Machine-learning estimates, not calculations

{"compound": "c-Si", "system": "copper-iron pair (Cu_i–Fe_i)", "method": "surrogate HSE06", "binding energy Eb ((Cu_i–Fe_i)^{+} formed from Cu_i^{+} + Fe_i^{0}, energy cost of separating the pair) [eV]": 0.31}
{"compound": "α-GaN", "system": "carbon-tantalum pair (C_Ga–Ta_Ga)", "method": "surrogate HSE06", "binding energy Eb ((C_Ga–Ta_Ga)^{2+} formed from C_Ga^{+} + Ta_Ga^{+}, energy cost of separating the pair) [eV]": 0.29}
{"compound": "HfZrO4", "space_group": "Pc", "system": "Mn on Hf's site next to Ta on Hf's site, an ordered alloy", "method": "ML-estimated HSE06", "binding energy Eb (neutral pair from neutral constituents, energy cost of separating the pair) [eV]": 2.99}
{"compound": "monoclinic HfO2", "system": "potassium at an interstitial site adjacent to vanadium at an interstitial site", "method": "ML-predicted HSE06", "binding energy Eb ((K_i–vanadium_i)^{3+} formed from K_i^{+} + vanadium_i^{2+}, energy cost of separating the pair) [eV]": -0.3}
{"compound": "monoclinic Ga2O3", "system": "molybdenum-hydrogen pair (Mo_Ga–H_i)", "method": "ML-predicted HSE06", "binding energy Eb ((Mo_Ga–H_i)^{+} formed from Mo_Ga^{0} + H_i^{+}, energy cost of separating the pair) [eV]": 0.1}
{"compound": "bixbyite In2O3", "system": "gallium-tantalum pair (Ga_In–Ta_In)", "method": "estimated HSE06", "binding energy Eb (neutral pair from neutral constituents, energy cost of separating the pair) [eV]": 0.12}
{"compound": "InGaZnO4", "space_group": "P2/m", "system": "gallium-sulfur pair (Ga_Zn–S_O), ordered alloy", "method": "ML-estimated HSE06", "binding energy Eb (neutral pair from neutral constituents, energy cost of separating the pair) [eV]": 0.01}
{"compound": "hexagonal La2O3", "space_group": "P-3m1", "system": "indium-scandium pair (In_La–Sc_La)", "method": "ML-predicted HSE06", "binding energy Eb ((In_La–Sc_La)^{2-} formed from In_La^{2-} + Sc_La^{0}, energy cost of separating the pair) [eV]": 0.22}
{"compound": "4H-SiC", "space_group": "P6_3mc", "system": "phosphorus-antimony pair (P_Si–Sb_C)", "method": "surrogate HSE06", "binding energy Eb (neutral pair from neutral constituents, energy cost of separating the pair) [eV]": 0.73}